Surrogate-model predictions for materials that may not exist (not first-principles results).

At the ML-r²SCAN+rVV10 with HSE06 band edges level, the SrZrN2 (10-14)/SiGe (110) heterojunction shows a valence offset (film less substrate) of -0.94 eV.